The numbers that follow are not calculations or measurements: all are machine-learned estimates of what the specified method would give. Some random noise has been added.

We consider an overlayer of Os(0001) on CaF2(111) (fluorite structure) with B impurities at 1.2e15 cm⁻² at the buried interface (remark: not checked against measurements), for which the ML-predicted r2SCAN relaxed work of separation (cost per unit area of detaching the film, with the impurity on the more favourable face) is 0.4 J/m².
Checked the ML-predicted r2SCAN+rVV10 work of adhesion (energy per area to part the interface into relaxed surfaces, leaving the impurity where the energy is lower) for MgAl2O4(001) (spinel structure) coated with Pd(111), with F at a dose of 1.2e15 cm^-2 at the boundary (remark: this method failed a lab check: a work of adhesion's change between two substrates) and got 1.2 J/m².
In ML-predicted r2SCAN+rVV10, the relaxed work of separation (impurity left on the energetically preferred surface) associated with Mo(110) in contact with BaO-ended cubic perovskite-type BaTiO3(001) across an interface containing 9.5 H atoms per square nanometre (remark: this method failed a lab check: a work of adhesion's change between two substrates) is 1.0 J/m2.
Note that the ML-predicted r2SCAN work of separation (relaxed separated slabs minus the joined interface, per unit area, with the impurity on its preferred side) for δ-MoN-type MoN(0001) covered first with 9.7e14 Ti atoms per square centimetre and then with Sn(100) (remark: not checked against measurements) is 2.8 J/m².
Evaluating the relaxed separation energy per unit area for the Rh(001)-on-tetragonal zirconia-type HfO2(101) interface carrying 7.4 C atoms per square nanometre (remark: this method failed a lab check: a work of adhesion's change between two substrates) with ML-predicted r2SCAN+rVV10 gives 1.27 J/m2.
For the Be(0001)/NiSi2(110) (fluorite structure) boundary decorated with Cl impurities at 1.1e15 cm⁻² (remark: not checked against measurements), we find the ML-predicted r2SCAN relaxed adhesion energy (work per area to split the interface, minimized over which surface keeps the impurity) to be about 0.4 J/m².
For a system consisting of Sr(111)/Ta2C(01-11) (anti-CdI2 structure) with C at 13.6 atoms per nm² between film and substrate (remark: not checked against measurements), the ML-predicted r2SCAN impurity-modified work of separation is 1.89 J/m².
The ML-predicted r2SCAN functional places the film-substrate work of separation (including relaxation, with the impurity remaining on the surface where it is more stable) for Ru(0001) deposited over an amount of O equivalent to 0.50 ML on zircon-type YVO4(100) (remark: not checked against measurements) at 0.23 J/m2.
The predicted relaxed work of separation (cost per unit area of detaching the film, with the impurity on the more favourable face) for Ti(0001) on NbO(110) (niobium monoxide structure) with Ti impurities at 5.3e14 cm⁻² where the two meet (remark: this method has passed no lab check, and failed one on pairs that react), using ML-predicted r2SCAN+rVV10, is about 4.69 J/m².
Using ML-predicted r2SCAN+rVV10, we find that the relaxed interfacial work of separation for Cr(110) on α-MoB-type WB(112) with 9.1 atoms/nm² of H between them (remark: this method has passed no lab check, and failed one on pairs that react) is 3.1 J/m2.
ML-predicted r2SCAN+rVV10 puts the work of separation for the In(101)/ZrC(001) (rock salt structure) junction incorporating an amount of Cl equivalent to 1.08 ML (remark: this method has passed no lab check, and failed one on pairs that react) at about 0.7 J/m2.
